Q: What does ML-r²SCAN+rVV10 give for amorphous (La2O3)0.72(Ta2O5)0.23(Nb2O5)0.05 (remark: a learned potential made the glass)?
A: The formation energy per atom (E_form) is -3.6 eV/atom.

Q: What does ML-r²SCAN give for amorphous Nb43Co57 (remark: a learned potential made the glass)?
A: The formation energy per atom (E_form) is 0.1 eV/atom.

Task: estimate the ML-r²SCAN+rVV10 result for amorphous Si0.64Mg0.24B0.12O0.868N0.555 (remark: a learned potential made the glass).
Answer: formation energy per atom (E_form) -2.1 eV/atom

Task: estimate the ML-r²SCAN result for amorphous Co90Ni5Bi5 (remark: a learned potential made the glass).
Answer: formation energy per atom (E_form) 0.1 eV/atom

Task: estimate the ML-r²SCAN+rVV10 result for amorphous Zn79Ge16In5 oxide (remark: a learned potential made the glass).
Answer: formation energy per atom (E_form) -1.6 eV/atom

Task: estimate the ML-r²SCAN+rVV10 result for amorphous Si0.75Al0.19B0.06O1.364N0.341 (remark: a learned potential made the glass).
Answer: formation energy per atom (E_form) -2.5 eV/atom

Task: estimate the ML-r²SCAN+rVV10 result for amorphous Si26Sb39Te23S12 (remark: a learned potential made the glass).
Answer: formation energy per atom (E_form) 0.0 eV/atom

Task: estimate the ML-r²SCAN+rVV10 result for amorphous Ge41Te36Se23 (remark: a learned potential made the glass).
Answer: formation energy per atom (E_form) 0.0 eV/atom

Q: What does ML-r²SCAN+rVV10 give for amorphous Sr26Se74 (remark: a learned potential made the glass)?
A: The formation energy per atom (E_form) is -0.8 eV/atom.

Q: What does ML-r²SCAN+rVV10 give for amorphous Si0.95Mg0.05O0.975N0.65 (remark: a learned potential made the glass)?
A: The formation energy per atom (E_form) is -2.1 eV/atom.

Task: estimate the ML-r²SCAN+rVV10 result for amorphous Al0.64Hf0.36O1.35N0.22 (remark: a learned potential made the glass).
Answer: formation energy per atom (E_form) -3.1 eV/atom

Task: estimate the ML-r²SCAN+rVV10 result for amorphous (ZnO)0.418(Al2O3)0.15(Ga2O3)0.157(SnO2)0.275 (remark: a learned potential made the glass).
Answer: formation energy per atom (E_form) -2.1 eV/atom